Formula  Symmetry  Method  Result
Sr(H₂PO₂)₂  Ccce, orthorhombic  ML-HSE06  high-frequency dielectric constant 2.5
PdPuOTe₂  P4/nmm, tetragonal  ML-HSE06  estimated bandgap 0.0 eV